{"formula": "Zr₂Fe₃Al", "sg": "No. 194", "case": "(112̄8) facet", "xc": "ML-RPBE", "adsorption energy of atomic oxygen at the GGA-RPBE level [eV]": -2.30}
{"formula": "Zn₂SnSiN₄", "sg": "No. 82", "xc": "ML-r²SCANh", "total (electronic + ionic) dielectric constant": 10.0}
{"formula": "C₅H₁₈B₉N", "sg": "No. 2", "case": "(010) facet", "xc": "ML-r²SCAN+rVV10", "ionization potential (IP) [eV]": 6.35}
{"formula": "W11Tc4", "sg": "P42/mnm", "xc": "ML-r2SCAN", "bulk modulus K [GPa]": 329}